Surrogate-model predictions

Crystal & Functional & Remark & Result \\
\hline
Ru(0001)–Nb$_2$C(01−12) interface & ML-estimated r2SCAN+rVV10 & this method has passed no lab check, and failed one on pairs that react & work of interfacial separation per unit area 4.32 J/m2 \\
P63/mmc BN(0001) on Fm-3m Li3Sb(111) & ML-estimated r2SCAN+rVV10 & - & interface separation energy 0.3 J/m2 \\